Neural-network predictions for materials that may not exist

When orthorhombic Hf8Mo3H2Rh3 in Cmmm, no. 65 is calculated with ML-r2SCAN meta-GGA, the F_vib(1000 K) is -369 meV atom⁻¹. When triclinic CoMg3Rb6O7 in P-1, no. 2 is calculated with ML-r²SCAN+rVV10, the F_vib(1000 K) is -342 meV atom⁻¹.